Approximate values from a learned model for materials that may not exist.

At the ML-DFT-r2SCAN level, a (11-20)-oriented KInSnP2 surface [#160] (from the bulk band edges) shows an ionization potential of 3.82 eV.

At the ML-r2SCAN+U level, a (101)-oriented Na2MnBr4 surface [#139] (from the bulk band edges) shows an ionization potential of 6.40 eV.

According to ML-DFT-r2SCAN, a (101)-oriented BaZr(VO4)2 surface [#12] (from the bulk band edges) has an ionization potential of 7.71 eV.

At the ML-DFT-r2SCAN level, a (110)-oriented Be4P6N12S surface [#217] (from the bulk band edges) shows an ionization potential of 7.72 eV.

According to ML-r2SCAN+U, a (110)-oriented Ca2In2O5 surface [#46] (from the bulk band edges) has an ionization potential of 4.42 eV.

According to ML-DFT-HSE06, the (0001) surface of CsSr4YAs4 [P63/mmc] (from the bulk band edges) has an ionization potential of 1.72 eV.

At the ML-DFT-HSE06 level, a (0001)-oriented Ca5P3F surface [#193] (from the bulk band edges) shows an ionization potential of 2.12 eV.

At the ML-DFT-r2SCAN level, the (100) surface of KLiYF5 [P21/c] (from the bulk band edges) shows an ionization potential of 7.85 eV.

According to ML-r2SCAN+rVV10, a (112)-oriented Al2TeSe2 surface [#109] (from the bulk band edges) has an ionization potential of 5.80 eV.

At the ML-DFT-HSE06 level, the (100) surface of Mg2MnVO4 [I-4m2] (from the bulk band edges) shows an ionization potential of 3.10 eV.

At the ML-DFT-HSE06 level, the (110) surface of Sr2ZnP2 [I4/mmm] (from the bulk band edges) shows an ionization potential of 3.75 eV.

According to ML-DFT-HSE06, a (221)-oriented ordered Ba0.75Sr0.25S surface [#65] (from the bulk band edges) has an ionization potential of 4.91 eV.

At the ML-DFT-HSE06 level, the (11-1) face of iron monoxide (FeO) [#15] (from the bulk band edges) shows an ionization potential of 4.45 eV.

At the ML-DFT-HSE06 level, a (101)-oriented ZnIn2GeAs4 surface [#121] (from the bulk band edges) shows an ionization potential of 5.05 eV.

At the ML-DFT-HSE06 level, a (001)-oriented Sm2SiO5 surface [#15] (from the bulk band edges) (remark: 4f levels left out) shows an ionization potential of 6.30 eV.

At the ML-r2SCAN+rVV10 level, a (110)-oriented InSbTe3W3Se4 surface [#82] (from the bulk band edges) shows an ionization potential of 4.89 eV.

At the ML-DFT-HSE06 level, a (111)-oriented KSn(C2S4)F surface [#14] (from the bulk band edges) shows an ionization potential of 5.66 eV.

At the ML-DFT-HSE06 level, the (110) surface of In14SbAs4P9 [C2/c] (from the bulk band edges) shows an ionization potential of 5.23 eV.

According to ML-DFT-r2SCAN, a (110)-oriented NH4BeVO4 surface [#33] (from the bulk band edges) has an ionization potential of 7.16 eV.

At the ML-DFT-r2SCAN level, the (1-10) surface of Ba3Ca2Pd5F30 [P-1] (from the bulk band edges) shows an ionization potential of 8.88 eV.

At the ML-DFT-HSE06 level, a (010)-oriented Li2MgSiTe4 surface [#31] (from the bulk band edges) shows an ionization potential of 5.72 eV.

At the ML-DFT-HSE06 level, the (110) surface of K3AgP2O7 [C2221] (from the bulk band edges) shows an ionization potential of 5.53 eV.

According to ML-r2SCAN+rVV10, a (110)-oriented Tl5Te2Cl surface [#140] (from the bulk band edges) has an ionization potential of 4.04 eV.

According to ML-r2SCAN+rVV10, a (01-12)-oriented Ba3V2Se8 surface [#166] (from the bulk band edges) has an ionization potential of 5.20 eV.